1. triclinic Cs3CaU4V4O24 in P1: ML-DD-r2SCANH with spin-orbit coupling estimated energy gap 4.35 eV
2. triclinic Sr5Ce3ZrCoO15 in P1: ML-hybrid DFT (HSE06) estimated energy gap 3.16 eV